Calculated results with some random noise added

At the approximate HSE06 level, lutetium substituting for hafnium next to substitutional tin on the hafnium sublattice in monoclinic HfO2 shows a E(+1/0) − E_VBM of 0.21 eV.